A fitted model's guesses for materials that may not exist:

- SGe (Cmcm), (001) surface: ML-RPBE ΔE_N (RPBE) 1.74 eV
- Re2TaTi (Fm-3m), (110) surface: ML-r2SCAN+rVV10 work function Φ 4.81 eV
- La2Bi3Ga5 (Ibam): ML-r²SCAN room-temperature resistivity 55 uOhm cm
- U2Ra2O7 (Fd-3m), (311) surface: ML-r²SCAN E_surf 0.93 J m⁻²
- CsBaCuO2 (Pnma), (110) surface: ML-r2SCAN+U ionization potential (IP) 2.31 eV
- interface of InGaSb (In content 50%) with GaAsSb (Sb content 81.25%) on a (001) In0.375Al0.625As substrate: ML-HSE06+SOC (remark: this method failed a lab check) conduction band offset of the second layer with respect to the first layer 0.21 eV
- Dy3NiO8 (P-3m1), O vacancy, in the growth that favours it most: ML-r2SCAN with HSE06 band edges (remark: further charges may be stable) defect formation energy E^f for a mid-gap Fermi level 0.66 eV
- V3U2As3 (P-31m), (0001) surface: ML-r²SCAN work function Φ 3.24 eV
- Mo(110) bonded to TiSi2(111) (C54 structure): ML-r2SCAN+rVV10 (remark: this method failed a lab check) ideal work of separation (W_sep) 4.18 J m⁻²
- ZnBiNaSe3 (Pmm2): ML-r2SCAN and r2SCAN+rVV10 static dielectric constant ε_0 30.8
- Si0.93Sc0.07O1.96 glass: ML-HSE06 (remark: a learned potential made the glass) estimated electronic band gap taking tail states into account 6.24 eV
- ScThN2 (P63/mmc): ML-r²SCAN estimated band gap 0.00 eV
- cubic YZn(110) contact on cubic MgS(100): ML-r2SCAN+rVV10 with HSE06 band edges (remark: this method failed a lab check) φ_Bn 0.61 eV
- interface of K0.5Ag0.5TaO3 with K0.5Na0.5TaO3 on a (001) SrTiO3 substrate: an ML model of a dielectric-dependent hybrid+SOC (remark: this method failed a lab check) conduction band offset of the second layer with respect to the first layer 0.04 eV
- Ni8Pb (I4/mmm): ML-PBEsol E_form 0.08 eV per atom
- MgIn/Si(111) Schottky junction, with interfacial Sb: ML-r2SCAN with HSE06 band edges (remark: this method failed a lab check) φ_Bn 0.39 eV
- Zn3GaCrS6 (R3m): ML-r²SCAN isotopically pure average lattice thermal conductivity at 300 K (r2SCAN, BTE) 12.9 W/(m·K)
- Al5P3Se3 (Cc), (13-3) surface: ML-r²SCAN E_surf 0.76 J m⁻²
- bismuth orthotantalate (P-42_1m): ML-r²SCAN E_form -2.37 eV per atom
- In/3C-SiC(100) Schottky junction: ML-r²SCAN specific interface energy γ_i 1.63 J m⁻²
- Sb8S9 (R-3m): ML-r2SCAN+rVV10 E_form -0.22 eV per atom
- Lu4Mg2Ni4TeMoO18 (P-1): ML-HSE06 electronic contribution to the dielectric constant 4.40
- ZnSc2N (Pmmn): ML-r2SCAN, quasi-harmonic to first order r²SCAN orientation-averaged coefficient of linear thermal expansion at 300 K 10.9 ×10⁻⁶ K⁻¹
- Be27TeS26 (F-43m), (110) surface: ML-r²SCAN ionization potential (IP) 6.41 eV
- Ti2Zn5Sn (Pbam): ML-r²SCAN estimated band gap 0.00 eV
- Ca3Li3AsP2O12 (R3m), O vacancy (V_O): ML-r2SCAN with HSE06 band edges (remark: further charges may be stable) acceptor ionization energy (0/1-) 5.37 eV
- HfNi2Si2 on GaAs(110): ML-r2SCAN with HSE06 band edges (remark: this method failed a lab check) φ_Bn 0.59 eV
- Ba2AgCo3F12 (P1): ML-r2SCAN+U E_form -2.80 eV per atom
- MnSiO4 (Cmcm): ML-r2SCAN+U shear modulus 99 GPa
- Na6Si2B6CS23 (P-1): ML-r²SCAN static dielectric constant ε_0 7.4
- Sc3P2Te (P-3m1): ML-r²SCAN bulk modulus K 90 GPa
- LaFe3O6 (P-1): ML-r2SCAN+U electron effective mass 13.7 m_e